ML-r2SCAN+rVV10 gives nickel chloride (0001) grown on magnesium fluoride (110) (remark: this method failed a lab check) an interfacial work of separation of 0.20 J/m².
ML-r2SCAN gives the point defect $\mathrm{Va_{N}}^{0}$ in Sr$_{21}$Al$_6$N$_{20}$ in P2$_1$ (nitrogen-rich environment) a formation energy of 1.12 eV.